Within ML-r²SCAN+rVV10 with HSE06 band edges, tetragonal Ba3In2O6(001)/cubic BaSnO3(100), lattice match 2 is found to have a valence offset (film less substrate) of 0.86 eV.
Within ML-r²SCAN+rVV10, MgGa3As3Te in R3m (calculated at 300 K) is found to have an isotopically pure lattice thermal conductivity of 16.1 W/(m K).
Within ML-r²SCAN, CrB on top of Si(111), with interfacial S is found to have an interface energy of 1.41 J/m².
Sc3NbSeI12 in P2/c was studied in ML-r²SCAN+rVV10, where its electron effective mass equals 3.6 electron masses.
Cr2S3 in Pbcn was studied in ML-r²SCAN (remark: without LO-TO splitting), where its highest zone-center phonon equals 392 cm⁻¹.
SrTi(BO3)2 in R-3 was studied in ML-r²SCAN, where its bulk modulus equals 122 GPa.
Within ML-r²SCAN, V2SrCo2O7 in I4/mmm is found to have an electron effective mass of 4.4 electron masses.
BAsSe4 in I-4 was studied in ML-r²SCAN, where its electronic permittivity by r2SCAN equals 8.2.
melt-quenched amorphous arsenic-antimony-selenium (20 at.% As, 46 at.% Sb and 34 at.% Se) was studied in ML-r²SCAN+rVV10 (remark: a learned potential made the glass), where its Young's modulus equals 25.1 GPa.
Within ML-r²SCAN, La2Ti18IrC8N4 in P4/n is found to have an estimated band gap of 0.00 eV.
Within ML-r²SCAN+rVV10 with HSE06 band edges, single-layer GaSe contacted by Ru(10-11) (remark: this method failed a lab check) is found to have an electron barrier of 0.96 eV.
Within ML-r²SCAN, amorphous SiO2/HfO2 with a dipole layer of Rb oxide (remark: a learned potential made the glass; this method failed a lab check; the HfO2 is largely crystalline) is found to have a threshold shift of -2.192 V.
K2S2(001) in P42/mnm was studied in ML-r²SCAN, where its ionization energy equals 3.17 eV.
Pt(001) on a TiAl-ended antiperovskite-structured Ti3AlN(001) substrate was studied in ML-r²SCAN+rVV10 (remark: this method failed a lab check), where its work of separation equals 5.42 J/m².
A nitrogen dopant on an oxygen site in Ga7AlO8 in F-43m was studied in ML-r²SCAN with HSE06 band edges (remark: further charges may be stable), where its transition level above valence band (0/-1) equals 0.89 eV.
Within ML-HSE06, W2O3 in P4/mbm is found to have an estimated band gap of 0.00 eV.
Within ML-r²SCAN+rVV10, ZrSb2O6Ag2 in P-3m1 is found to have a hole mass of 1.27 m_e.
CaRuTeO6 in P42nm (at 300 K) was studied in ML-r²SCAN, where its isotopically pure lattice thermal conductivity equals 12.3 W/(m K).
Within ML-r²SCAN+rVV10, C11H8Cl2N2OZn in C2/c is found to have a formation energy of -0.24 eV per atom.
Within ML-r²SCAN with HSE06's shift, melt-quenched amorphous indium-germanium-tellurium (14 at.% In, 49 at.% Ge and 37 at.% Te) (remark: a learned potential made the glass; this method failed a lab check) is found to have an estimated Tauc gap of 0.29 eV.
Within ML-r²SCAN+rVV10, Zn(0001) on a fluorite-structured CaF2(110) substrate (remark: this method failed a lab check) is found to have a work of separation of 0.43 J/m².
Within ML-r²SCAN+U, Cu2Mg7O9 in I4/mmm is found to have a bulk modulus of 168 GPa.
Ca2Zn2Ag5Po2 in I-4m2 was studied in ML-r²SCAN, quasi-harmonic to first order, where its mean linear thermal expansion at 300 K by r2SCAN equals 22.7 10⁻⁶/K.
Within ML-r²SCAN, Gd4Th3O12 in R3 (remark: without LO-TO splitting) is found to have a highest zone-center phonon of 605 cm⁻¹.